ML estimates

When SrZr0.5Sn0.5O3/AgTaO3 on LaScO3(001) is calculated with an ML model of a dielectric-dependent hybrid + spin-orbit coupling (remark: this method failed a lab check), the electron barrier from the first layer into the second is -2.3 eV.
When β-Al0.75In0.25GaO3/β-AlGaO3 on β-In0.25Ga1.75O3(−201) is calculated with an ML model of a dielectric-dependent hybrid + spin-orbit coupling (remark: this method failed a lab check), the electron barrier from the first layer into the second is 0.2 eV.
When the junction between KTa₀.₇₅Nb₀.₂₅O₃ and Ba₀.₅Ca₀.₅HfO₃, pseudomorphic on SrTiO₃(001) is calculated with an ML model of a dielectric-dependent hybrid + spin-orbit coupling (remark: this method failed a lab check), the electron barrier from the first layer into the second is 2.4 eV.
When BaSn0.5Ge0.5O3/SrTiO3 on BaSn0.5Ge0.5O3(001) is calculated with an ML model of a dielectric-dependent hybrid + spin-orbit coupling (remark: this method failed a lab check), the electron barrier from the first layer into the second is 1.7 eV.
We ran an ML model of a dielectric-dependent hybrid + spin-orbit coupling on the junction between BaHf₀.₅Ge₀.₅O₃ and LaAl₀.₂₅Sc₀.₇₅O₃, pseudomorphic on GdScO₃(001) (remark: this method failed a lab check) and found that its electron barrier from the first layer into the second is 0.2 eV.
When the junction between SrHfO₃ and Ca₀.₅Pb₀.₅SnO₃, pseudomorphic on YScO₃(001) is calculated with an ML model of a dielectric-dependent hybrid + spin-orbit coupling (remark: this method failed a lab check), the electron barrier from the first layer into the second is -1.7 eV.
When the junction between Ba₀.₅Pb₀.₅Ti₀.₅Ge₀.₅O₃ and BaSn₀.₅Ge₀.₅O₃, pseudomorphic on PbZrO₃(001) is calculated with an ML model of a dielectric-dependent hybrid + spin-orbit coupling (remark: this method failed a lab check), the electron barrier from the first layer into the second is -2.3 eV.
We ran an ML model of a dielectric-dependent hybrid + spin-orbit coupling on the junction between BiScO₃ and K₀.₅Ag₀.₅Nb₀.₇₅Sb₀.₂₅O₃, pseudomorphic on Ba₀.₅Sr₀.₅Zr₀.₅Ti₀.₅O₃(001) (remark: this method failed a lab check) and found that its electron barrier from the first layer into the second is -1.1 eV.
When the junction between K₀.₅Ag₀.₅TaO₃ and BaTiO₃, pseudomorphic on KNbO₃(001) is calculated with an ML model of a dielectric-dependent hybrid + spin-orbit coupling (remark: this method failed a lab check), the electron barrier from the first layer into the second is -0.3 eV.
We ran an ML model of a dielectric-dependent hybrid + spin-orbit coupling on the junction between La₀.₅Y₀.₅ScO₃ and SrZr₀.₂₅Ti₀.₇₅O₃, pseudomorphic on Ca₀.₅Pb₀.₅Sn₀.₅Ti₀.₅O₃(001) (remark: this method failed a lab check) and found that its electron barrier from the first layer into the second is -2.7 eV.
We ran an ML model of a dielectric-dependent hybrid + spin-orbit coupling on the junction between β-Al₀.₅In₀.₂₅Ga₁.₂₅O₃ and β-AlIn₀.₂₅Ga₀.₇₅O₃, pseudomorphic on β-Al₀.₅Ga₁.₅O₃(010) (remark: this method failed a lab check) and found that its electron barrier from the first layer into the second is 0.4 eV.
When the junction between LaScO₃ and LaGa₀.₇₅Sc₀.₂₅O₃, pseudomorphic on KTa₀.₂₅Sb₀.₇₅O₃(001) is calculated with an ML model of a dielectric-dependent hybrid + spin-orbit coupling (remark: this method failed a lab check), the electron barrier from the first layer into the second is 0.2 eV.
When the junction between β-Al₁.₂₅In₀.₂₅Ga₀.₅O₃ and β-Al₁.₅In₀.₂₅Ga₀.₂₅O₃, pseudomorphic on β-Al₀.₅Ga₁.₅O₃(2̄01) is calculated with an ML model of a dielectric-dependent hybrid + spin-orbit coupling (remark: this method failed a lab check), the electron barrier from the first layer into the second is 0.2 eV.
We ran an ML model of a dielectric-dependent hybrid + spin-orbit coupling on PbSnO3/PbZrO3 on KNbO3(001) (remark: this method failed a lab check) and found that its electron barrier from the first layer into the second is 0.4 eV.
When β-Al0.75In0.5Ga0.75O3/β-Al1.5Ga0.5O3 on β-Al0.25Ga1.75O3(−201) is calculated with an ML model of a dielectric-dependent hybrid + spin-orbit coupling (remark: this method failed a lab check), the electron barrier from the first layer into the second is 1.1 eV.
We ran an ML model of a dielectric-dependent hybrid + spin-orbit coupling on the junction between YInO₃ and BiGaO₃, pseudomorphic on YGa₀.₇₅Lu₀.₂₅O₃(001) (remark: this method failed a lab check) and found that its electron barrier from the first layer into the second is -0.9 eV.
We ran an ML model of a dielectric-dependent hybrid + spin-orbit coupling on the junction between Ba₀.₅Pb₀.₅ZrO₃ and Ba₀.₅Pb₀.₅SnO₃, pseudomorphic on Ba₀.₅Sr₀.₅Hf₀.₇₅Sn₀.₂₅O₃(001) (remark: this method failed a lab check) and found that its electron barrier from the first layer into the second is -1.9 eV.
We ran an ML model of a dielectric-dependent hybrid + spin-orbit coupling on the junction between La₀.₅Bi₀.₅LuO₃ and BaZrO₃, pseudomorphic on K₀.₅Na₀.₅Ta₀.₂₅Nb₀.₇₅O₃(001) (remark: this method failed a lab check) and found that its electron barrier from the first layer into the second is -0.1 eV.
We ran an ML model of a dielectric-dependent hybrid + spin-orbit coupling on NaTaO3/Ba0.5Sr0.5TiO3 on PbSnO3(001) (remark: this method failed a lab check) and found that its electron barrier from the first layer into the second is -0.4 eV.
When the junction between NaNbO₃ and LaAl₀.₇₅Lu₀.₂₅O₃, pseudomorphic on LSAT(001) is calculated with an ML model of a dielectric-dependent hybrid + spin-orbit coupling (remark: this method failed a lab check), the electron barrier from the first layer into the second is 2.8 eV.
We ran an ML model of a dielectric-dependent hybrid + spin-orbit coupling on the junction between K₀.₅Ag₀.₅Nb₀.₇₅Sb₀.₂₅O₃ and CaHfO₃, pseudomorphic on LaGaO₃(001) (remark: this method failed a lab check) and found that its electron barrier from the first layer into the second is 3.4 eV.
We ran an ML model of a dielectric-dependent hybrid + spin-orbit coupling on the junction between Sr₀.₅Pb₀.₅Zr₀.₇₅Ti₀.₂₅O₃ and PbSn₀.₅Ti₀.₅O₃, pseudomorphic on BaTiO₃(001) (remark: this method failed a lab check) and found that its electron barrier from the first layer into the second is -0.4 eV.
When the junction between Sr₀.₅Pb₀.₅ZrO₃ and LaAl₀.₂₅Y₀.₇₅O₃, pseudomorphic on LaScO₃(001) is calculated with an ML model of a dielectric-dependent hybrid + spin-orbit coupling (remark: this method failed a lab check), the electron barrier from the first layer into the second is 1.8 eV.
When the junction between KTaO₃ and LaGa₀.₇₅Sc₀.₂₅O₃, pseudomorphic on LaIn₀.₅Lu₀.₅O₃(001) is calculated with an ML model of a dielectric-dependent hybrid + spin-orbit coupling (remark: this method failed a lab check), the electron barrier from the first layer into the second is 2.4 eV.